# Machine-learning estimates (not calculations)

When amorphous Hf19.7Ge5Ti4.7Zr4O66.7 is calculated with ML-r²SCAN+rVV10 (remark: a learned potential made the glass), the mass per unit volume is 7.5 g/cc.